| Formula | Symmetry | Theory | Normal-incidence reflectance below the band gap |
|---|---|---|---|
| orthorhombic Al4SrS7 | Pmn2_1, no. 31 | ML-DFT-HSE06 | 0.121 |
| Ga2Sn4As6SO27 | P-1 | ML-DFT-HSE06 | 0.079 |
| orthorhombic IrYS3 | Pnma, no. 62 | ML-DFT-HSE06 | 0.264 |
| monoclinic PdTb2RaO5 | C2, no. 5 | ML-DFT-r2SCAN | 0.149 |
| tetragonal SrCsAs | P4/nmm, no. 129 | ML-r2SCAN+rVV10 and HSE06 | 0.160 |
| monoclinic La4N2S3 | Pm, no. 6 | ML-DFT-r2SCAN | 0.187 |
| Tl2UCl6 | P21/c | ML-DFT-HSE06 | 0.085 |
| orthorhombic Sc5CaO7F3 | Cmc2_1, no. 36 | ML-DFT-r2SCAN | 0.098 |
| orthorhombic HfCuNaS3 | Cmcm, no. 63 | ML-DFT-HSE06 | 0.184 |
| triclinic VMn5Pa3Li3O19 | P-1, no. 2 | ML-DFT-HSE06 | 0.141 |
| orthorhombic Hf2CoO5 | Cmcm, no. 63 | ML-r2SCAN+U and HSE06 | 0.101 |
| trigonal TiBaTeO6 | P312, no. 149 | ML-DFT-r2SCAN | 0.099 |
| triclinic C15H13BrCl2N2O3 | P-1, no. 2 | ML-DFT-r2SCAN | 0.073 |
| triclinic NiCuP2O7 | P-1, no. 2 | ML-DFT-HSE06 | 0.077 |
| triclinic SrSiTeO6 | P-1, no. 2 | ML-DFT-r2SCAN | 0.077 |
| Cs3NiO3 | P21/c | ML-DFT-HSE06 | 0.090 |
| cubic Sc2CdTe4 | Fd-3m, no. 227 | ML-DFT-HSE06 | 0.244 |
| monoclinic Ni2SnF6 | C2/c, no. 15 | ML-r2SCAN and r2SCAN+rVV10 | 0.069 |
| orthorhombic Zn4CoTe4Se | Imm2, no. 44 | ML-DFT-HSE06 | 0.211 |
| monoclinic La2BaO4 | C2/m, no. 12 | ML-DFT-HSE06 | 0.101 |
| tetragonal CuKF3 | I4cm, no. 108 | ML-DFT-HSE06 | 0.0423 |
| LuB3O6 | C2/c | ML-r2SCAN and HSE06 | 0.071 |
| monoclinic TiMnGd2O6 | P2_1/c, no. 14 | ML-r2SCAN+U and HSE06 | 0.139 |
| tetragonal SiMg2PtO5 | P4/mbm, no. 127 | ML-DFT-HSE06 | 0.098 |
| triclinic Nb2Nd3La3O14 | P-1, no. 2 | ML-DFT-r2SCAN | 0.130 |
| trigonal NiRbIO6 | P312, no. 149 | ML-DFT-HSE06 | 0.103 |
| Ba2Ge3O8 | P21 | ML-DFT-HSE06 | 0.0641 |
| CaY2SnO6 | R-3 | ML-DFT-r2SCAN | 0.099 |
| cubic KBr | Fm-3m, no. 225 | ML-DFT-HSE06 | 0.0488 |
| SrMg2P2 | P-3m1 | ML-DFT-HSE06 | 0.197 |
| NbO(SeO3) | P21/c | ML-DFT-HSE06 | 0.132 |
| tetragonal Bi2Hg6CrAsO12 | P-4n2, no. 118 | ML-DFT-r2SCAN | 0.172 |